Estimates, from a fitted model

# ML-estimated elastic constant C11 [GPa]; ML-estimated bulk modulus [GPa]
VC0.8322N0.0438 485 260
LiCl0.25Br0.75 42.4 28
Zn3NiO4 252 170
TcBr4O12 [P4/n] 36.9 19
Sn0.1Ge2.9N4 301 180
ErSi6V6 327 170
Al0.752S0.048Co6.32W0.88 282 210
Ce3Si4Ni29B10 277 190
AlV 189 130
Ta7Au 317 220
Mo5B3 549 310
Ge3P4 94 52
Ge2VGa 167 110
Dy0.85Y0.15O0.96 285 140
Fe0.8742Yb0.0558O 247 160
Ce0.6Nb0.4 64 50
Pd7S [Fm-3m] 216 170
Eu3Y4O9 203 120
BaIn2 67 33
RbAlS2 46.8 25
SmSi2Ru3 [P6/mmm] 290 180
PdSiS4 58 26
Sr(BrO3)2 56 32
Pb0.95Ba0.05F2 92 59
YbRh3 250 180
Zr3.54Sn0.46 155 100
Mn0.98Mg0.01Ta0.005Ru0.005CO3 223 110
Ta2Ga 322 190
TbCo2B2N 340 200
Ca3Ga2 53 34
Cu2.9492Pt0.6362Al0.2726Be0.142 221 160
SO 17.7 9